| crystal | symmetry | theory | remark | result |
|---|---|---|---|---|
| Al0.8125Ga0.1875Sb/In0.125Al0.1875Ga0.6875Sb on GaSb(110) | - | ML-HSE06 with spin–orbit coupling | this method failed a lab check | hole barrier from the first layer into the second layer -0.32 eV |
| (TiO2)0.582(SiO2)0.209(Nb2O5)0.099(ZnO)0.11 glass | - | ML-r2SCAN+rVV10 | a learned potential made the glass | energy of formation -3.01 eV per atom |
| CaSi2P | P2/c | ML-r2SCAN | - | formation energy per atom -0.55 eV per atom |
| Fe69Co20Nb6P5 glass (at.%) | - | ML-r2SCAN | a learned potential made the glass | energy of formation 0.04 eV per atom |